Sr5ZnO6 (space group C2/m) was studied in ML-r2SCANh (remark: without LO-TO splitting), where its top zone-centre optical mode equals 495 cm⁻¹. the K (110)/Ca-terminated orthorhombic perovskite-type CaTiO3 (010) interface was studied in ML-r2SCAN+rVV10 with HSE06 band edges, where its electron injection barrier equals 0.44 eV.